Estimates, from a fitted model

For each compound: ML-estimated band gap [eV]; ML-estimated compression modulus [GPa]; ML-estimated Debye temperature [kelvin]
Ba2Cs6S11: 2.67 19.2 154
tetragonal LiCrSe2 [I-42d]: 0.92 53 286
Ba3Y2(PS4)4: 3.39 32.9 252
SnS0.86Se0.14: 1.06 35.8 219
BaS0.92Se0.08F: 2.56 44.8 249
cubic Ni0.7Co0.3O [Fm-3m]: 3.46 185 558
BaRb6O4: 2.51 29.0 182
La2P2IO9: 5.23 88 366